{"compound": "Ge3Ir2S3", "space_group": "R-3", "system": "F on S's site", "method": "ML-hybrid DFT (HSE06)", "remark": "further charges may be stable", "(0/-1) charge transition level above the VBM [eV]": 1.0}
{"compound": "trigonal Fe8Ti3O18", "space_group": "No. 143", "method": "ML-hybrid DFT (HSE06)", "formation enthalpy [eV per atom]": -2.1}
{"compound": "bcc Li(100) on a cubic TaN(100) substrate, lattice match 2", "method": "ML-r2SCAN+rVV10", "remark": "this method failed a lab check", "ideal work of separation [J/m²]": 1.6}
{"compound": "trigonal YAgAu2Zn2", "space_group": "No. 164", "system": "(0001)-oriented surface", "method": "ML-DFT (r2SCAN)", "work function φ [eV]": 3.9}
{"compound": "tetragonal ZrTi2Ru3", "space_group": "No. 123", "method": "ML-DFT (r2SCAN)", "ρ(300 K) [μΩ·cm]": 7}
{"compound": "R-3m TlSbTe2(0001) on Fm-3m SrTe(100)", "method": "ML-r2SCAN+rVV10 with HSE06 band edges", "valence band step from SrTe to TlSbTe2 [eV]": 0.9}
{"compound": "Cu(100)/1L-WS2 contact", "method": "ML-r2SCAN+rVV10", "energy per unit area to separate the interface into unrelaxed slabs [J/m²]": 0.9}
{"compound": "cubic TiFeIrGe", "space_group": "No. 216", "system": "Ti–Ir antisite pair, charge: 0", "method": "ML-DFT (r2SCAN)", "formation energy of a pair of neighbouring anti-site defects [eV]": 1.4}
{"compound": "amorphous Sn15Ge12P67Se6", "method": "ML-r2SCAN+rVV10", "remark": "a learned potential made the glass", "mass density [g/cm^3]": 4.0}
{"compound": "orthorhombic Sc2Pd8Si", "space_group": "No. 71", "system": "(001)-oriented surface", "method": "ML-DFT (r2SCAN)", "work function φ [eV]": 4.6}
{"compound": "amorphous Si63Se27Ge10", "method": "ML-r2SCAN+D3", "remark": "a learned potential made the glass", "formation energy [eV per atom]": -0.2}
{"compound": "cubic Gd6Cu16Al7", "space_group": "No. 225", "method": "ML-r2SCAN, quasi-harmonic to first order", "α_V/3 at 300 K (r2SCAN) [ppm/°C]": 13}
{"compound": "Fd-3m LuRh2(110) on Fm-3m Th(100)", "method": "ML-r2SCAN+rVV10", "remark": "this method failed a lab check", "ideal work of separation [J/m²]": 4.0}
{"compound": "monoclinic CoGe(100)/tetragonal SnO2(101) contact", "method": "ML-r2SCAN+rVV10 with HSE06 band edges", "remark": "this method failed a lab check", "n-type Schottky barrier [eV]": 0.0}
{"compound": "P-31m Ta2N(0001) on Pm-3m Rb3AuO(110)", "method": "ML-r2SCAN+rVV10 with HSE06 band edges", "remark": "this method failed a lab check", "n-type Schottky barrier [eV]": 0.5}
{"compound": "Mg10Zn3Si3", "space_group": "Cmcm", "method": "ML-DFT (r2SCAN)", "ρ(300 K) [μΩ·cm]": 31}
{"compound": "KNb0.75Ta0.25O3/PbTiO3 heterojunction, coherently strained to (001)-oriented K0.5Ag0.5NbO3", "method": "an ML model of a dielectric-dependent hybrid with spin–orbit coupling", "remark": "this method failed a lab check", "conduction band step from KTa0.25Nb0.75O3 to PbTiO3 [eV]": 0.4}
{"compound": "amorphous Fe53Co41Ti6", "method": "ML-DFT (r2SCAN)", "remark": "a learned potential made the glass; the modulus is about 15% above a fully relaxed glass's", "elastic modulus (E) [GPa]": 155}
{"compound": "rhombohedral Y3AgSiSe7", "space_group": "No. 146", "method": "ML-r2SCAN+rVV10, without spin-orbit coupling, over all directions", "effective mass of electrons [m_0]": 0.8}
{"compound": "triclinic CaPSe4", "space_group": "No. 2", "method": "ML-r2SCAN and r2SCAN+rVV10", "low-frequency dielectric constant": 8}
{"compound": "AlAs0.875P0.125/MgSe on GaAs0.875Sb0.125(110)", "method": "ML-HSE06 with spin–orbit coupling", "remark": "this method failed a lab check", "conduction band step from AlAs0.875P0.125 to MgSe [eV]": 0.1}
{"compound": "InP0.5As0.5/In0.875Ga0.125As0.3125P0.6875 heterojunction, coherently strained to (110)-oriented InAs0.025P0.975", "method": "ML-HSE06 with spin–orbit coupling", "remark": "this method failed a lab check", "valence band step from In0.875Ga0.125As0.3125P0.6875 to InAs0.5P0.5 [eV]": 0.2}
{"compound": "tetragonal Ta2NiRu5B2", "space_group": "No. 127", "system": "(100)-oriented surface", "method": "an ML model of the study of adsorption in HSE06 (starting from r2SCAN's structures)", "HSE06 adsorption energy of S [eV]": -3.0}
{"compound": "Re", "space_group": "P63/mmc", "system": "dilute Ru solute", "method": "ML-DFT (r2SCAN)", "E_sol relative to the pure solute element [eV]": -0.4}